Output of a DFT surrogate for real and hypothetical materials (not first-principles results)

AlAs0.5P0.5/In0.4375Al0.125Ga0.4375As on InP(001) was studied in ML-HSE06 + SOC (remark: this method failed a lab check), where its valence-band edge of AlAs0.5P0.5 above that of In0.4375Al0.125Ga0.4375As equals -0.44 eV.